ML-DFT-r2SCAN gives a (010) slab of Zr54Ni17 (Immm, No. 71) a work function of 3.51 eV.
ML-DFT-r2SCAN predicts that a (010) slab of MgSc3SnIr3 (Cmmm, No. 65) has a surface energy of 0.89 J/m².
ML-DFT-r2SCAN gives Sr2CuAl (Amm2) a plasma frequency of 3.53 eV.
ML-DFT-r2SCAN gives fluorite-type radium difluoride a static dielectric constant of 7.3.
ML-DFT-r2SCAN predicts that Ti in the Pt matrix (T = 700 K) has a free energy of segregation to grain boundaries of 0.03 eV.
ML-r2SCAN+rVV10 with HSE06 band edges predicts that ML GaTe supported on Ru(0001) (remark: this method failed a lab check) has an electron barrier of 0.75 eV.
ML-r2SCAN+rVV10 with HSE06 band edges gives the YOF(0001)–Ti(0001) interface an electron barrier of 1.89 eV.
ML-DFT-r2SCAN predicts that paraelectric tin hexathiohypodiphosphate has an electron effective mass of 0.75 electron masses.
ML-r2SCAN+rVV10 with HSE06 band edges gives a Rb-on-At antisite defect in Rb22Tl7AsAt28Au2 (P1, No. 1) (remark: further charges may be stable) a transition level above valence band (+1/0) of 1.03 eV.
ML-r2SCAN+rVV10 gives amorphous Si54Al17Y16B13 oxide (remark: a learned potential made the glass) a Young's modulus of 73 GPa.
ML-r2SCAN and r2SCAN+rVV10 gives MgVSe2 (R-3m) a static dielectric constant of 13.0.
ML-DFT-r2SCAN gives amorphous silicon lanthanum oxynitride (La/(Si+La) = 0.16, N/(N+O) = 0.08) (remark: a learned potential made the glass) a static dielectric constant of 6.91.